Properties predicted by machine learning (not calculations)

[ML-r2SCAN] Sc3CoGe3 (C2/m): largest local spin moment inside an integration sphere = 1.00 μB
[ML-r2SCAN+U+rVV10] Mn2MoS6 (C2/m): largest local spin moment inside an integration sphere = 2.98 μB